Predictions of a model fitted to DFT for possibly hypothetical materials.

With ML-r²SCAN, we obtain for CuLi₃H₄ (Pmn2₁) an electron Fröhlich parameter αe of 1.52.

Calculations on Ti₈SrBa₃O₈N₈ (C2/c) with ML-r²SCAN yield an electron Fröhlich parameter αe of 3.25.

Calculations on Ag₇HfY₇Ba₇TeS₂₅ (P2₁/c) with ML-r²SCAN+rVV10 and r²SCAN yield an electron Fröhlich parameter αe of 2.27.

With ML-r²SCAN, we obtain for Hg3Se2F2 (I213) an electron Fröhlich parameter αe of 2.03.

With ML-r²SCAN, we obtain for Zn₂GeS₄ (I-42m) an electron Fröhlich parameter αe of 0.74.

With ML-r²SCAN+rVV10 and r²SCAN, we obtain for Y₂MgSe₄ spinel an electron Fröhlich parameter αe of 1.25.

With ML-r²SCAN+rVV10 and r²SCAN, we obtain for Sn₃TeSe₄O₁₃ (Pnma) an electron Fröhlich parameter αe of 2.96.

With ML-r²SCAN, we obtain for ZnCaSrF₆ (P-31c) an electron Fröhlich parameter αe of 4.8.

With ML-r²SCAN, we obtain for Bi₂Ba₂O₇ (Imma) an electron Fröhlich parameter αe of 1.32.

With ML-r²SCAN, we obtain for WGaLaO₆ (P2₁/m) an electron Fröhlich parameter αe of 3.52.

With ML-r²SCAN, we obtain for Nb₂SnO₆ (C2/c) an electron Fröhlich parameter αe of 3.54.

With ML-r²SCAN, we obtain for Mo₂GdCsO₈ (P2/c) an electron Fröhlich parameter αe of 7.1.

With ML-r²SCAN, we obtain for YP₃O₉ (C222₁) an electron Fröhlich parameter αe of 2.61.

With ML-r²SCAN, we obtain for Ti₃MgLa₂Zn₂O₁₂ (P1) an electron Fröhlich parameter αe of 4.1.

With ML-r²SCAN+rVV10 and r²SCAN, we obtain for InGa2AlO6 (Cm) an electron Fröhlich parameter αe of 1.32.

With ML-r²SCAN+rVV10 and r²SCAN, we obtain for RbBaCl3 (Pnma) an electron Fröhlich parameter αe of 4.5.

With ML-r²SCAN, we obtain for ScBiCa₂O₆ (P2₁/c) an electron Fröhlich parameter αe of 2.24.

Calculations on ScAgCaSe₃ (P2₁/m) with ML-r²SCAN yield an electron Fröhlich parameter αe of 1.35.

With ML-r²SCAN, we obtain for SnGa₆Al₂Sr₃Se₁₆ (Cccm) an electron Fröhlich parameter αe of 1.98.

With ML-r²SCAN, we obtain for InLiS₂ (I-42d) an electron Fröhlich parameter αe of 0.87.

With ML-r²SCAN, we obtain for Ca₂GeP₂O₈ (C2/m) an electron Fröhlich parameter αe of 6.3.

Calculations on Ag₃GeCl₇ (Cm) with ML-r²SCAN yield an electron Fröhlich parameter αe of 2.40.

Calculations on F₄S₉ (R-3) with ML-r²SCAN+rVV10 and r²SCAN yield an electron Fröhlich parameter αe of 1.68.

Calculations on Cd₃B₂O₆ (R-3c) with ML-r²SCAN+rVV10 and r²SCAN yield an electron Fröhlich parameter αe of 1.94.